1. TiO2-terminated BaTiO3(001) covered by Cu(001): ML-r²SCAN+rVV10 with HSE06 band edges n-type Schottky barrier height 0.0 eV